Estimates, from a fitted model

For each compound: ML-estimated average atomic volume [Å³]; ML-estimated thermal conductivity κ [W m⁻¹ K⁻¹]; ML-estimated shear modulus [GPa]
Co-Ag-Hg compound Co$_5$AgHg$_3$ is 14.9, 17, 39
SmH3CSO7 is 10.8, 1.3, 21
ClEu$_3$O$_4$ is 16.2, 3.8, 47
GdFe$_4$Co$_3$O$_{12}$ (gadolinium iron cobalt oxide) is 9.9, 5.6, 90
Co$_5$F$_{25}$Fe$_3$Na$_6$ is 12.6, 2.2, 27
Zn$_2$NF is 13.1, 6.3, 41
Rb$_2$MgFeAsSe$_5$ is 29, 1.0, 11
TbY$_6$CoTe$_5$ (terbium yttrium cobalt telluride) is 28, 1.0, 30